# Predictions of a model fitted to DFT for materials that may not exist (not calculations)

Calculations on CaAl2 in contact with GaN(10-10) with ML-r2SCAN with HSE06 band edges (remark: this method failed a lab check) yield an n-type SBH of 0.81 eV.
Calculations on Y5Si3 in contact with SiGe(110) with ML-r2SCAN with HSE06 band edges (remark: this method failed a lab check) yield an n-type SBH of 0.54 eV.
With ML-r2SCAN with HSE06 band edges, we obtain for MgEr in contact with diamond(111) (remark: this method failed a lab check; 4f levels left out) an n-type SBH of 4.24 eV.
With ML-r2SCAN with HSE06 band edges, we obtain for NiP in contact with 4H-SiC(0001) (remark: this method failed a lab check) an n-type SBH of 1.20 eV.
With ML-r2SCAN with HSE06 band edges, we obtain for Y5Ge3 in contact with BP(001) (remark: this method failed a lab check) an n-type SBH of 0.85 eV.
With ML-r2SCAN with HSE06 band edges, we obtain for ScNiSi in contact with O-terminated diamond(001) (remark: this method failed a lab check) an n-type SBH of 3.81 eV.
Calculations on TiC on 6H-SiC(000-1) with ML-r2SCAN with HSE06 band edges (remark: this method failed a lab check) yield an n-type SBH of 0.13 eV.
Calculations on HfOs in contact with GaAs(001) with ML-r2SCAN with HSE06 band edges (remark: this method failed a lab check) yield an n-type SBH of 0.50 eV.